ML estimates for known or invented materials (not calculations).

ML-DFT (r2SCAN) predicts that KPdGe in P213 has a shear modulus of 10.4 GPa.
ML-DFT (r2SCAN) gives cubic Pt6CaP2 in Pa-3, cubic a shear modulus of 50 GPa.
ML-r2SCAN+U predicts that triclinic W4MgO12 in P1, triclinic has a shear modulus of 81 GPa.
ML-DFT (r2SCAN) gives Zr3Au4Sb4 in I-42m a shear modulus of 36.9 GPa.
ML-r2SCAN+rVV10 predicts that monoclinic CdSiGe4Te2Au2S11 in P2_1, monoclinic has a shear modulus of 12.9 GPa.
ML-DFT (r2SCAN) predicts that Li3Mg6B6AsO19 in P-1 has a shear modulus of 71 GPa.
ML-DFT (r2SCAN) predicts that hexagonal Ru3HfYRa2O12 in P6_3/mmc, hexagonal has a shear modulus of 56 GPa.
ML-DFT (r2SCAN) gives orthorhombic Zn5Cr in Cmmm, orthorhombic a shear modulus of 45.4 GPa.
ML-r2SCAN+rVV10 gives tetragonal Bi4Pb3Pd3 in I422, tetragonal a shear modulus of 17.6 GPa.
ML-r2SCAN+rVV10 predicts that triclinic HgCd2AlBr4Cl4 in P-1, triclinic has a shear modulus of 5.5 GPa.
ML-DFT (r2SCAN) predicts that Rb2YbNb2O7 in I4/mmm has a shear modulus of 51 GPa.
ML-r2SCAN+U gives BiLa2CoO6 in R-3 a shear modulus of 57 GPa.
ML-r2SCAN+U predicts that triclinic RuCs3O3 in P-1, triclinic has a shear modulus of 9.6 GPa.
ML-DFT (r2SCAN) gives triclinic Ag2GeSe2O8 in P-1, triclinic a shear modulus of 16.3 GPa.
ML-DFT (r2SCAN) predicts that tetragonal CuAg5Ca in I-4m2, tetragonal has a shear modulus of 23.8 GPa.
ML-DFT (r2SCAN) predicts that tetragonal W2ZrMg12La15 in I4_1/amd, tetragonal has a shear modulus of 19.1 GPa.
ML-DFT (r2SCAN) predicts that monoclinic NiCo2 in C2/m, monoclinic has a shear modulus of 98 GPa.
ML-DFT (r2SCAN) predicts that monoclinic V2Ni2CuO8 in P2_1/c, monoclinic has a shear modulus of 58 GPa.
ML-r2SCAN+rVV10 predicts that hexagonal WTa2B6 in P6/mmm, hexagonal has a shear modulus of 200 GPa.
ML-DFT (r2SCAN) predicts that monoclinic Au2Cu6Mn in C2/m, monoclinic has a shear modulus of 46.6 GPa.
ML-DFT (r2SCAN) predicts that trigonal Cr2NaRb3O8 in P-3m1, trigonal has a shear modulus of 16.6 GPa.
ML-DFT (r2SCAN) predicts that Ca5In2Ag3Pt5 in P4mm has a shear modulus of 28.2 GPa.
ML-DFT (r2SCAN) predicts that tetragonal Pt4InScZr2Y2Ba2 in I4mm, tetragonal has a shear modulus of 24.2 GPa.
ML-DFT (r2SCAN) gives Nb4Si3Ni48Ge9 in P4/mmm a shear modulus of 100 GPa.
ML-r2SCAN+U+rVV10 gives SrCo4(TeN3)4F2 in C2/c a shear modulus of 21.6 GPa.
ML-DFT (r2SCAN) predicts that orthorhombic Zn2IrNb in Pmmn, orthorhombic has a shear modulus of 61 GPa.
ML-DFT (r2SCAN) predicts that monoclinic Au2PtBa2 in C2/m, monoclinic has a shear modulus of 18.0 GPa.
ML-DFT (r2SCAN) predicts that W2Ni5Pt in Amm2 has a shear modulus of 105 GPa.
ML-DFT (r2SCAN) gives orthorhombic CoFe5B3 in Fmm2, orthorhombic a shear modulus of 137 GPa.
ML-DFT (r2SCAN) gives orthorhombic Cr17CoSi7Bi7N4 in Cmcm, orthorhombic a shear modulus of 41.8 GPa.
ML-DFT (r2SCAN) gives Mo8B3 in P4 a shear modulus of 135 GPa.
ML-r2SCAN+rVV10 predicts that hexagonal V2TiS6 in P6_3/mcm, hexagonal has a shear modulus of 25.9 GPa.